In0.6875Ga0.3125P/Hg0.4375Zn0.25Cd0.125Mg0.1875Se on Zn0.125Cd0.875Se(001) by ML-HSE06 + SOC (remark: this method failed a lab check) -> hole barrier from the first layer into the second 0.37 eV